Task: estimate the ML-DFT-r2SCAN result for Ti4Os5Si (P4/mmm).
Answer: unscreened plasma frequency 3.05 eV

Task: estimate the ML-DFT-r2SCAN result for tetragonal Pd4CoMg5 (P4/mmm, No. 123).
Answer: unscreened plasma frequency 4.86 eV

Task: estimate the ML-DFT-r2SCAN result for monoclinic Sn2CuPd (P21/m, No. 11).
Answer: unscreened plasma frequency 6.28 eV

Task: estimate the ML-DFT-r2SCAN result for tetragonal Al4FeCr (P4/mmm, No. 123).
Answer: unscreened plasma frequency 1.78 eV

Q: What does ML-DFT-r2SCAN give for rhombohedral Mo3Ti3Sb2 (R32, No. 155)?
A: The unscreened plasma frequency is 1.82 eV.

Task: estimate the ML-DFT-r2SCAN result for tetragonal Bi4O5 (I4/m, No. 87).
Answer: unscreened plasma frequency 3.24 eV

Q: What does ML-DFT-r2SCAN give for Sr4Zn3In (I4/mmm)?
A: The unscreened plasma frequency is 4.19 eV.

Q: What does ML-DFT-r2SCAN give for monoclinic Al10Re2Th (P21/c, No. 14)?
A: The unscreened plasma frequency is 2.08 eV.